A fitted model's guesses for possibly hypothetical materials (not calculations)

When the SrZr0.5Sn0.5O3/CaZr0.75Ti0.25O3 interface on SrTiO3(001) is calculated with an ML model of a dielectric-dependent hybrid + SOC (remark: this method failed a lab check), the valence band step from the second layer to the first layer is -0.38 eV.
We ran an ML model of a dielectric-dependent hybrid + SOC on La0.5Bi0.5Al0.5Sc0.5O3/KNbO3 on LaAl0.75In0.25O3(001) (remark: this method failed a lab check) and found that its valence band step from the second layer to the first layer is 0.93 eV.
When the β-AlIn0.25Ga0.75O3/β-AlIn0.5Ga0.5O3 interface on β-Al0.25Sc0.25Ga1.5O3(−201) is calculated with an ML model of a dielectric-dependent hybrid + SOC (remark: this method failed a lab check), the valence band step from the second layer to the first layer is -0.30 eV.
When LaScO3/LaGa0.75In0.25O3 on BaZrO3(001) is calculated with an ML model of a dielectric-dependent hybrid + SOC (remark: this method failed a lab check), the valence band step from the second layer to the first layer is -0.05 eV.